Calculated results with some random noise added

crystal & case & theory & remark & result \\
\hline
bixbyite Y2O3 & vacant O site paired with a single Hf atom replacing Y at nearest-neighbour distance & approximate HSE06 & at or just beyond a band edge in HSE06 & transition level above valence band (-2/-3) 5.64 eV \\
bulk 2H-WS2 & Cl on the S site paired with substitutional Cl on the S sublattice & approximate HSE06 & - & transition level above valence band (+1/0) 1.05 eV \\